ML estimates.

Within ML-r2SCAN with HSE06 band edges, the Va_Sc defect in Sc₂O₃ (Cmc2₁) (remark: further charges may be stable) is found to have a (+1/0) charge transition level above the VBM of 1.00 eV.

Within ML-HSE06 hybrid DFT, interstitial H in InGaN2 (I-42d) (remark: further charges may be stable) is found to have a (+1/0) charge transition level above the VBM of 1.50 eV.

Within ML-HSE06 hybrid DFT, the Y_Au defect in Au₂NbVS₄ (P6̄m2) (remark: further charges may be stable) is found to have a (+1/0) charge transition level above the VBM of 0.57 eV.

Within ML-HSE06 hybrid DFT, a vanadium-on-Si substitution in Ba₂SiSe₄ (P2₁/m) (remark: further charges may be stable) is found to have a (+1/0) charge transition level above the VBM of 0.74 eV.

Sm on Sc's site in La2SmScCu2O8 (Fdd2) was studied in ML-r2SCAN with HSE06 band edges (remark: further charges may be stable; 4f levels left out), where its (+1/0) charge transition level above the VBM equals 0.37 eV.

Within ML-HSE06 hybrid DFT, the Pr_Ca defect in CaB₂C₂ (I4/mcm) (remark: further charges may be stable; 4f levels left out) is found to have a (+1/0) charge transition level above the VBM of 0.92 eV.

Ga on Mg's site in MgHg3Se4 (P-43m) was studied in ML-HSE06 hybrid DFT (remark: further charges may be stable), where its (+1/0) charge transition level above the VBM equals 0.76 eV.

Within ML-r2SCAN with HSE06 band edges, interstitial O in BaV(BO3)2 (R-3) (remark: further charges may be stable) is found to have a (+1/0) charge transition level above the VBM of 0.75 eV.